Estimated by a model fitted to DFT

film of Fe₂B(101) [I4/mcm] on Ti₂GaN(0001) [P6₃/mmc] / ML-estimated r²SCAN+rVV10 / ideal work of separation: 5.24 J/m2
film of Y₂C₃(110) [I4̄3d] on ThCl₄(101) [I4₁/amd] / ML-estimated r²SCAN+rVV10 (remark: this method failed a lab check: work of separation) / ideal work of separation: 1.42 J/m2